Surrogate-model predictions

Formula & Functional & Remark & Separation work [J/m2] \\
\hline
LaZn$_{5}$(10$\bar{1}$0) on top of TiAlN$_{2}$(001) [rock salt (100)] & ML-predicted r2SCAN+rVV10 & - & 1.81 \\
FeNi(001) on top of PdHg(110) & ML-predicted r2SCAN+rVV10 & - & 2.9 \\
ruthenium aluminide (110) on top of In$_{6}$WO$_{12}$(12$\bar{3}$$\bar{1}$) & ML-predicted r2SCAN+rVV10 & this method failed a lab check: work of separation & 2.46 \\
indium phosphate (011) on top of ScAl$_{3}$N$_{4}$(010) [wurtzite (11-20)] & ML-predicted r2SCAN+rVV10 & - & 1.69 \\
nickel(110) on top of thorium(IV) phosphide (110) & ML-predicted r2SCAN+rVV10 & this method failed a lab check: work of separation & 3.38 \\
ruthenium aluminide (100) on top of manganese(II) fluoride (100) & ML-predicted r2SCAN+rVV10 & this method failed a lab check: work of separation & 1.44 \\
I4/m Nb5Te4(110) on R-3m Bi4Se3(0001) & ML-predicted r2SCAN+rVV10 & - & 0.39 \\
Pd$_{3}$Sn(111) on top of pentatantalum trisilicide (110) & ML-predicted r2SCAN+rVV10 & - & 3.81 \\
vanadium(110) on top of titanium carbide (100) & ML-predicted r2SCAN+rVV10 & - & 4.39 \\
tetragonal molybdenum dioxide (100) on top of SrTl(110) & ML-predicted r2SCAN+rVV10 & - & 1.51 \\
titanium disilicide (001) [Fddd] on top of chromium tetraboride (001) & ML-predicted r2SCAN+rVV10 & - & 3.72 \\
CuAl(11$\bar{2}$) on top of rubidium iodide (100) & ML-predicted r2SCAN+rVV10 & this method failed a lab check: work of separation & 0.43 \\
ruthenium diboride (001) on top of rhombohedral gallium oxide (01$\bar{1}$2) & ML-predicted r2SCAN+rVV10 & this method failed a lab check: work of separation & 1.73 \\
scandium digermanide (021) on top of zirconium(10$\bar{1}$1) & ML-predicted r2SCAN+rVV10 & - & 3.29 \\
scandium monotelluride (10$\bar{1}$1) on top of lithium fluoride (100) & ML-predicted r2SCAN+rVV10 & this method failed a lab check: work of separation & 0.37 \\
AlB2-type yttrium disilicide (11$\bar{2}$0) on top of RbSmSe$_{2}$(10$\bar{1}$4) & ML-predicted r2SCAN+rVV10 & this method failed a lab check: work of separation & 0.53 \\
YIr$_{2}$(110) on top of NdRhO$_{3}$(100) & ML-predicted r2SCAN+rVV10 & this method failed a lab check: work of separation & 3.84 \\
boron phosphide (100) on top of tin dioxide (100) & ML-predicted r2SCAN+rVV10 & - & 2.06 \\
TiRu(100) on top of dititanium oxide (01$\bar{1}$1) & ML-predicted r2SCAN+rVV10 & - & 4.32 \\
gold(I) iodide (001) on top of thallium hexachloroplatinate (100) & ML-predicted r2SCAN+rVV10 & - & 0.17 \\
Pm-3m FeCo(110) on P63/mmc Nb2GaC(0001) & ML-predicted r2SCAN+rVV10 & - & 5.11 \\
P-6m2 MoP(10-10) on Pbca HfO2(010) & ML-predicted r2SCAN+rVV10 & this method failed a lab check: work of separation & 1.47 \\
Co$_{2}$FeAl(100) on top of chromium(100) & ML-predicted r2SCAN+rVV10 & - & 4.27 \\
copper(100) on top of yttrium oxyfluoride (0001) & ML-predicted r2SCAN+rVV10 & this method failed a lab check: work of separation & 0.47 \\